Properties predicted by machine learning for known or invented materials.

Q: What does ML-r2SCAN+rVV10 with HSE06 band edges give for a tetragonal CuGaTe2 (110)/monoclinic BiVO4 (110) heterostructure?
A: The ΔEv (CuGaTe2 relative to BiVO4) is 2.40 eV.

Task: estimate the ML-HSE06 result for Mg4Ga6O12Te (I-43m).
Answer: estimated E_gap 3.81 eV

Task: estimate the ML-r2SCAN+rVV10 with HSE06 band edges result for hexagonal CrSi2 (10-10) covered by bcc Cr (100) (remark: this method failed a lab check).
Answer: electron injection barrier 1.15 eV

Q: What does ML-r²SCAN give for a-Te17.6Si10.4Mg7.9O64 (remark: a learned potential made the glass)?
A: The static dielectric constant is 11.5.

Task: estimate the ML-r²SCAN result for Nb3Sn on GaN(10-10).
Answer: γ_int 1.11 J/m2

Task: estimate the ML-r²SCAN result for CdSe (000-1) with a Ta2AlC overlayer.
Answer: γ_int -0.11 J/m2

Q: What does ML-r2SCANh give for Mg8PbGa7Al12P4 (P1)?
A: The estimated E_gap is 0.00 eV.

Task: estimate the ML-r²SCAN result for TaRhGa (Cm).
Answer: heat of formation -0.55 eV/atom

Task: estimate the ML-r2SCAN+rVV10 result for Pm-3m ScAl3(100) on Pm-3m ScPd3(110) (remark: this method failed a lab check).
Answer: separation work 4.11 J/m2

Q: What does ML-r²SCAN give for Pt alloyed with Os (T = 600 K)?
A: The ΔG_seg at grain boundaries is 0.01 eV.

Task: estimate the ML-r²SCAN result for CsRu2Si2 (I4/mmm).
Answer: bare plasma frequency ωpl 3.25 eV

Q: What does ML-r²SCAN give for Fe2IrPt24 (Fm-3m)?
A: The bulk elastic modulus is 268 GPa.

Q: What does ML-r2SCAN+U and HSE06 give for AgSrCoF6 (P21/c)?
A: The εs is 8.8.

Task: estimate the ML-r²SCAN result for Ti3B27O9N25 (P1).
Answer: bulk elastic modulus 103 GPa

Task: estimate the ML-RPBE result for the (001) surface of CaMgSi (P4/nmm).
Answer: ΔE_COOH* (RPBE) -0.68 eV

Task: estimate the ML-r²SCAN result for Y3Er8GaIr2C11 (114) (I-4m2).
Answer: surface energy σ 1.39 J/m2

Task: estimate the ML-r2SCAN+rVV10 with HSE06 band edges result for hexagonal GaS (0001) covered by hexagonal Re (0001) (remark: this method failed a lab check).
Answer: electron injection barrier 0.57 eV

Q: What does ML-r²SCAN give for BaPd2PtIn4 (20-25) (R-3m)?
A: The surface energy σ is 0.80 J/m2.

Task: estimate the ML-r2SCAN+rVV10 with HSE06 band edges result for Fm-3m Rb2PtCl6(111) on P42/mnm TiO2(100).
Answer: ΔEv (Rb2PtCl6 relative to TiO2) 0.61 eV

Q: What does ML-r²SCAN give for amorphous Mo72B28 oxide (remark: a learned potential made the glass)?
A: The static dielectric constant is 10.4.

Q: What does ML-r2SCAN+rVV10 give for Ba2Ag2Se3 (P-4m2)?
A: The hole effective mass is 0.79 m0.

Q: What does ML-r²SCAN give for the neutral v_V defect in Ta3VC2 (P63/mmc) (V-rich)?
A: The defect formation energy is 3.38 eV.

Task: estimate the ML-r²SCAN result for Tl2Sb2O(PO4)2 (111) (P-1).
Answer: surface energy σ 0.16 J/m2

Q: What does ML-r²SCAN give for CaCu(PO4)Cl (P212121)?
A: The electron effective mass is 14.3 m0.